* Y4ZnN2O (P-6m2, hexagonal): ML-r2SCAN meta-GGA average sound velocity 3.7 km/s